Estimated by a model fitted to DFT

According to estimated r2SCAN+rVV10, the rhombohedral Y2C(10-14)/cubic TiIr3(110) interface has a work of separation (WoS) of 4.44 J/m2.